Machine-learning estimates, not calculations

compound; theory; remark; work of separation [J/m²]
cubic Pd(100)/cubic ScF3(110) interface; estimated r2SCAN+rVV10; this method failed a lab check: work of separation; 0.52
tetragonal In(101)/hexagonal NbN(10-12) interface; estimated r2SCAN+rVV10; -; 2.6
cubic K(100)/tetragonal Ti5Te4(110) interface; estimated r2SCAN+rVV10; -; 0.48
NaTaO3(010) with a Ce(001) overlayer; estimated r2SCAN+rVV10; this method failed a lab check: a work of adhesion's change between two substrates; 1.13
Pm-3m HoMg(100) on P63/mmc Li3As(0001); estimated r2SCAN+rVV10; this method failed a lab check: work of separation; 1.12
orthorhombic Na2S5(001)/monoclinic ZrS3(001) interface; estimated r2SCAN+rVV10; -; 0.27
C2/m TaAs2(20-1) on P63/mmc PtSn(10-10); estimated r2SCAN+rVV10; -; 1.48
cubic LaPb3(110)/cubic Ni3Ge(110) interface; estimated r2SCAN+rVV10; -; 3.05